1. F-43m CuBr(110)/P6₃mc GaN(10-10) heterojunction: ML-r2SCAN+rVV10 with HSE06 band edges conduction band offset (CuBr relative to GaN) 0.02 eV